Formula & Theory & Remark & low-frequency dielectric constant \\
\hline
amorphous LaTaO$_{x}$ (La:Ta = 68:32) & ML-DFT (r2SCAN) & a learned potential made the glass & 23.1 \\
amorphous In78La22 oxide & ML-DFT (r2SCAN) & a learned potential made the glass & 17.9 \\
amorphous Ge38As18Se44 & ML-DFT (r2SCAN) & a learned potential made the glass & 15.5 \\
amorphous Nb40Al36La16Co8 oxide & ML-DFT (r2SCAN) & a learned potential made the glass & 17.3 \\